1. potassium sodium cadmium arsenide (K2Na2CdAs2) (R-3m, rhombohedral), (10-11) face: ML-r2SCAN+rVV10 surface energy 0.32 J/m2
2. strontium tin germanide (Sr3SnGe3) (Cmcm, orthorhombic), (010) face: ML-r2SCAN meta-GGA surface energy 0.46 J/m2
3. GeIrSi(111) surface (F-43m, cubic): ML-r2SCAN meta-GGA surface energy 1.08 J/m2
4. Ga3O20P6Rb(011) surface (C222_1, orthorhombic): ML-r2SCAN meta-GGA surface energy 0.86 J/m2
5. lanthanum hafnium nitride (La3Hf4N3) (P2_1/m, monoclinic), (001) face: ML-DFT (PBEsol) surface energy 0.99 J/m2
6. GeO6Y2Zn(100) surface (I4_1/a, tetragonal): ML-r2SCAN meta-GGA surface energy 1.37 J/m2
7. lanthanum yttrium copper sulfide (La2YCuS5) (Pnma, orthorhombic), (012) face: ML-r2SCAN meta-GGA surface energy 0.74 J/m2
8. barium beryllium iron oxide (BaBe11Fe8O24) (C2/m, monoclinic), (110) face: ML-r2SCAN+U surface energy 1.29 J/m2